ML-r2SCAN+U gives BaBF4 (I4/mcm) a hole mass of 9.4 m_e. ML-r2SCAN+rVV10 gives cubic CaO (100) with an orthorhombic Te2SO7 (010) overlayer, fit 2 (remark: this method failed a lab check) a work of separation of 0.18 J/m². ML-r²SCAN gives Tm2GaSiSe4 (P-3m1) an energy of formation of -1.38 eV/atom. ML-r2SCAN with HSE06 band edges gives substitutional lithium on the gallium site in ordered Ga0.75Al0.25P (I-42m) (remark: further charges may be stable) a transition level above valence band (+1/0) of 0.19 eV. ML-r2SCAN+rVV10 gives Y4NaSe3 (I4/mmm) an estimated band gap of 0.00 eV. ML-r²SCAN predicts that Mg3Y2Ge3O12(110) (Ia-3d) has an ionization energy of 5.95 eV. ML-HSE06 predicts that CrGaFeBiO6 (P2_1/c) has an energy of formation of -1.75 eV/atom. an ML model of a dielectric-dependent hybrid+SOC gives the β-(In0.125Ga0.875)2O3/β-(Al0.75Ga0.25)2O3 heterojunction grown on β-Al1.5Ga0.5O3(010) (remark: this method failed a lab check) a hole barrier from the first layer into the second of 0.19 eV. ML-r2SCAN+rVV10 gives Ag2MnSiO4 (Pmn2_1) (remark: without LO-TO splitting) a top optical phonon of 928 cm-1. ML-r2SCAN+rVV10 gives Cd3AsCl3 (Pnma) a mean electron mass of 0.252 m_e. ML-r²SCAN gives HfZr7Sc8Ti16 (P-4) an estimated band gap of 0.00 eV. ML-r²SCAN predicts that the (0001) surface of La2WO6 (P31c) (from the bulk band edges) has an ionization energy of 6.02 eV.